LaIr₃B₂ (P6/mmm) was studied in ML-DFT (r2SCAN), where its ε″ (interband, 2 eV) equals 20.1. TaSRh₆ (P4/mmm) was studied in ML-DFT (r2SCAN), where its ε″ (interband, 2 eV) equals 33.8. Within ML-DFT (r2SCAN), Zr₂Au₄Ga₃Al (P-4m2) is found to have an ε″ (interband, 2 eV) of 20.4. MnCoNiIn (F-43m) was studied in ML-DFT (r2SCAN), where its ε″ (interband, 2 eV) equals 19.7.